None of the values below was calculated or measured; each is a machine-learned estimate of what the named method would yield. Some random noise has been added.

With ML-predicted HSE06, the interstitial trapping energy for interstitial Cu trapped by the vacancy-dopant cluster Te4V in germanium (remark: all defects neutral) is 1.1 eV.
The short answer is that the ML-predicted HSE06 incremental binding energy (separate cluster and interstitial minus the combined complex, all neutral) for the defect in Si (Fd-3m) made by adding an interstitial Ta atom to a vacancy decorated with two N on adjacent substitutional sites is about 2.42 eV.
For a system consisting of C substituting for Si immediately neighbouring a single Y atom replacing Si in SiGe, ordered as zinc blende (the real alloy is random), the ML-predicted HSE06 binding energy (energy released when two neutral defects form a neutral pair) is 0.6 eV.
In this work, the defect-pair binding energy for a complex of Ba occupying one Ge site and one Cr atom in an interstitial position at nearest-neighbour separation in germanium (remark: all defects neutral) at the ML-predicted HSE06 level is 2.15 eV.
The ML-predicted HSE06 value of the defect-pair binding energy (all species neutral, positive for attraction) for silicon with substitutional Sb sitting right next to Be on a host lattice site is about 1.7 eV.
[ML-predicted HSE06] The pair binding energy for Ru substituting for Ge as a nearest neighbour of the Bi-on-Ge substitution in SiGe (F-43m) (remark: all defects neutral) is 1.4 eV.
ML-predicted HSE06 neutral-interstitial binding energy for Ge (Fd-3m) containing Li at an interstitial site attached to a vacancy with four B on neighbouring lattice sites: 1.97 eV.
System: a single Pt interstitial held at a vacancy whose nearest neighbours include two Sn in Ge; functional: ML-predicted HSE06; capture energy (drop in energy on adding one neutral interstitial to the neutral cluster): about 3.2 eV.
Evaluating the interstitial trapping energy for the N_i defect held at a complex of one vacancy and four In on adjoining lattice sites in Si (remark: all defects neutral) with ML-predicted HSE06 gives 1.8 eV.
For a system consisting of SiGe (F-43m) containing Al on the Ge sublattice and a single Cd atom replacing Si as nearest neighbours, the ML-predicted HSE06 binding energy (cost of moving the two defects far apart, all species neutral) is 0.6 eV.
The short answer is that the ML-predicted HSE06 association energy (energy released on pairing, with all species neutral) for Sb occupying one Si site directly beside the Ni_Si substitutional defect in Si is 1.28 eV.
For the Ni_i defect attached to a vacant site bordered by two Ga in substitutional positions in germanium, we find the ML-predicted HSE06 attachment energy (one extra neutral interstitial joining a neutral cluster, positive if bound) to be 2.6 eV.
ML-predicted HSE06 | a complex of one vacancy and two N and two Al on adjoining lattice sites in Ge (Fd-3m) | total complex binding energy (summed formation energies of the neutral constituents minus that of the neutral cluster) | 4.2 eV
For the 1NN complex of one Li atom in place of a host Si atom with Ru at an interstitial site in silicon (remark: all defects neutral), the pair binding energy expected from ML-predicted HSE06 is 2.64 eV.
Using ML-predicted HSE06, we find that the attachment energy (one extra neutral interstitial joining a neutral cluster, positive if bound) for the CV complex in Si (Fd-3m) after capturing one Mo atom in an interstitial position is about 3.6 eV.
